Estimates, from a fitted model

Columns: ML-estimated band gap [electron volts]; ML-estimated thermal conductivity κ [W/(m K)]
TlHoO2: 2.7 1.86
P21/c Ca2GaSbO6: 4.4 3.97
PbBi1.02Sb0.98Te4: 0.19 0.91
Rb2Ta2CdO7: 3.9 1.52
Sr0.02Zn0.98O: 3.2 20.4
Cs2AgDyCl6: 5.0 0.459
CuZn2Dy0.75In0.25Se4: 1.6 1.39
Ag0.44S2.6Ga1.56: 2.9 1.52
cubic Cu2.85O0.15N (Pm-3m, no. 221): 1.3 4.27
Sb0.2Bi0.8TeI: 0.54 0.61
CaSiAs2: 1.5 5.0
Y3P6N13: 4.2 8.2
trigonal CaPtTeO6 (P-31c, no. 163): 2.6 6.1
Zr2SN1.9O0.1: 2.9 9.9
Ba3GeSb2Se8: 1.1 0.477
CaMg0.48Zn1.52N2: 2.2 5.1
orthorhombic Rb2Ba3V4O14 (P2_12_12_1, no. 19): 3.1 1.33
Ag2PCuS4: 2.4 0.422
Sm3Al4BO12: 6.4 2.92
Na0.83K0.17AsSe2: 1.9 0.86
Dy2Fe3Co2O10: 1.6 4.95
Tl2Bi3Te7I: 0.43 0.459
Ca2BeN2: 2.2 5.4
TlAg3S1.25O0.75: 1.2 0.338